Machine-learning estimates, not calculations

Be (0001) on AgGaSe2 (101) was studied in ML-estimated r2SCAN+rVV10 (remark: this method failed a lab check: work of separation), where its work of separation equals 1.13 J/m².
Within ML-estimated r2SCAN+rVV10, Rh (100) on HfSi2 (010) is found to have a work of separation of 5.5 J/m².